Output of a DFT surrogate for real and hypothetical materials:

Calculations on intermetallic Na3Pd4 (R-3, #148) with ML-DFT (r2SCAN) (remark: without LO-TO splitting) yield a top optical phonon of 222 cm⁻¹.

With ML-r2SCAN+rVV10, we obtain for SbAuO2 (R-3m) (remark: without LO-TO splitting) a top optical phonon of 657 cm⁻¹.

Calculations on Li4MnW3O12 (P2) with ML-r2SCAN+U (remark: without LO-TO splitting) yield a top optical phonon of 899 cm⁻¹.

With ML-r2SCANh, we obtain for B2 Ca4 O11 P2 Rb2 (P3m1, #156) (remark: without LO-TO splitting) a top optical phonon of 1389 cm⁻¹.